ML-HSE gives Ru2Ti3Si4 (C2/m, No. 12) an estimated bandgap energy of 0.00 eV.
ML-HSE gives MgMnAlO4 (Imma) an estimated bandgap energy of 2.63 eV.
ML-HSE predicts that P10H15Cl (P-1, No. 2) has an estimated bandgap energy of 4.22 eV.
ML-HSE gives ReVSi4 (F222, No. 22) an estimated bandgap energy of 0.58 eV.
ML-HSE predicts that Tl2Pt3SnS6 (P-3m1) has an estimated bandgap energy of 1.62 eV.
ML-HSE gives LiSi7Sn8F48 (Fm-3m) an estimated bandgap energy of 0.00 eV.
ML-HSE predicts that UAgRb2Se4 (P2/m, No. 10) has an estimated bandgap energy of 1.04 eV.
ML-HSE predicts that ZnB2O4 (C2/c) has an estimated bandgap energy of 6.54 eV.
ML-HSE gives YbCaK2Sb2 (P-4m2, No. 115) an estimated bandgap energy of 1.83 eV.
ML-HSE predicts that Ca3Al2Si3O12 (Ia-3d) has an estimated bandgap energy of 7.10 eV.
ML-HSE predicts that ThPb3O8 (Cmc21, No. 36) has an estimated bandgap energy of 1.72 eV.
ML-HSE gives Ba2SrV2BiPtO12 (P3m1) an estimated bandgap energy of 0.90 eV.